Estimates, from a fitted model

# ML-estimated Poissons ratio; ML-estimated characteristic Debye temperature [K]
TaZr = 0.39 164
Zn2C = 0.24 506
C7H6Pd4Zn = 0.35 265
CoTi2C = 0.28 547
CrCoS (Fm-3m) = 0.26 428
YBBr6 = 0.30 127
CoP2.82As0.18 = 0.18 628
W0.9V0.1 = 0.29 373